Predictions of a model fitted to DFT for possibly hypothetical materials (not calculations):

* Ca2FeO3 (Cc): ML-r2SCAN+U (remark: without LO-TO splitting) highest zone-center phonon 553 cm⁻¹